Surrogate-model predictions

Task: estimate the ML-predicted r²SCAN+rVV10 result for Fm-3m Pt(111) on Pm-3m ZrIr3(111).
Answer: ideal work of separation (W_sep) 5.2 J m-2

Q: What does ML-predicted r²SCAN+rVV10 give for Fm-3m TiN(100) on P63/mmc K3Bi(10-11) (remark: this method failed a lab check: work of separation)?
A: The ideal work of separation (W_sep) is 0.4 J m-2.

Task: estimate the ML-predicted r²SCAN+rVV10 result for the Ru7B3(0001) (P63mc)/Co2AlSi2(0001) (P-3m1) interface.
Answer: ideal work of separation (W_sep) 4.7 J m-2

Task: estimate the ML-predicted r²SCAN+rVV10 result for the Ge(100) (Fd-3m)/Sr3P4(100) (Fdd2) interface.
Answer: ideal work of separation (W_sep) 1.5 J m-2

Task: estimate the ML-predicted r²SCAN+rVV10 result for R-3m MgAl2Se4(0001) on R-3m AgScO2(01-12).
Answer: ideal work of separation (W_sep) 0.4 J m-2

Q: What does ML-predicted r²SCAN+rVV10 give for the AlB2(10-12) (P6/mmm)/Ga2O3(100) (C2/m) interface (remark: this method failed a lab check: work of separation)?
A: The ideal work of separation (W_sep) is 1.1 J m-2.

Q: What does ML-predicted r²SCAN+rVV10 give for the rock salt-type KBr(110)/AgMg(110) interface (remark: this method failed a lab check: a work of adhesion's change between two substrates)?
A: The separation work is 0.3 J m-2.

Q: What does ML-predicted r²SCAN+rVV10 give for the Al4C3(0001) (R-3m)/SiSe2(100) (Ibam) interface?
A: The ideal work of separation (W_sep) is 0.3 J m-2.

Task: estimate the ML-predicted r²SCAN+rVV10 result for P6/mmm TaB2(10-12) on R32 Ni3S2(10-11).
Answer: ideal work of separation (W_sep) 2.8 J m-2

Q: What does ML-predicted r²SCAN+rVV10 give for the Ho(10-11) (P63/mmc)/Cu15Si4(110) (I-43d) interface?
A: The ideal work of separation (W_sep) is 3.3 J m-2.

Q: What does ML-predicted r²SCAN+rVV10 give for the MnF2(101) (P42/mnm)/ZrSe2(0001) (P-3m1) interface?
A: The ideal work of separation (W_sep) is 0.3 J m-2.

Task: estimate the ML-predicted r²SCAN+rVV10 result for the BeO(10-10) (P63mc)/RbHoS2(10-14) (R-3m) interface.
Answer: ideal work of separation (W_sep) 0.8 J m-2

Q: What does ML-predicted r²SCAN+rVV10 give for P63/mmc AuSn(0001) on Fm-3m Li2O(111) (remark: this method failed a lab check: work of separation)?
A: The ideal work of separation (W_sep) is 0.6 J m-2.

Q: What does ML-predicted r²SCAN+rVV10 give for the W(110) (Im-3m)/AgGaTe2(110) (I-42d) interface (remark: this method failed a lab check: work of separation)?
A: The ideal work of separation (W_sep) is 2.1 J m-2.

Task: estimate the ML-predicted r²SCAN+rVV10 result for Fd-3m ScNi2(100) on Pca21 HfO2(100) (remark: this method failed a lab check: work of separation).
Answer: ideal work of separation (W_sep) 2.5 J m-2

Q: What does ML-predicted r²SCAN+rVV10 give for the Ta2GaC(0001) (P63/mmc)/BiGaO3(010) (Pcca) interface (remark: this method failed a lab check: work of separation)?
A: The ideal work of separation (W_sep) is 1.5 J m-2.

Task: estimate the ML-predicted r²SCAN+rVV10 result for the Ir(100) (Fm-3m)/InF3(10-14) (R-3c) interface (remark: this method failed a lab check: work of separation).
Answer: ideal work of separation (W_sep) 1.4 J m-2

Q: What does ML-predicted r²SCAN+rVV10 give for the Ba2MgWO6(100) (Fm-3m)/ZnIn2Se4(001) (I-4) interface?
A: The ideal work of separation (W_sep) is 1.1 J m-2.

Q: What does ML-predicted r²SCAN+rVV10 give for R-3m RbSmSe2(10-14) on Fd-3m Ge(100)?
A: The ideal work of separation (W_sep) is 0.7 J m-2.

Task: estimate the ML-predicted r²SCAN+rVV10 result for the Ti8C5(01-12) (R-3m)/CuAlTe2(110) (I-42d) interface (remark: this method failed a lab check: work of separation).
Answer: ideal work of separation (W_sep) 1.8 J m-2

Q: What does ML-predicted r²SCAN+rVV10 give for the Ti(10-11) (P63/mmc)/Ti2AlN(0001) (P63/mmc) interface?
A: The ideal work of separation (W_sep) is 4.6 J m-2.

Task: estimate the ML-predicted r²SCAN+rVV10 result for the Mo2GaC(0001) (P63/mmc)/Pt2Te3(0001) (R-3m) interface.
Answer: ideal work of separation (W_sep) 2.3 J m-2

Task: estimate the ML-predicted r²SCAN+rVV10 result for the CdTe(111)B (F-43m)/SiC2N4(111) (Pn-3m) interface.
Answer: ideal work of separation (W_sep) 0.8 J m-2

Q: What does ML-predicted r²SCAN+rVV10 give for the Au(111) (Fm-3m)/W2C(111) (Pbcn) interface?
A: The ideal work of separation (W_sep) is 3.4 J m-2.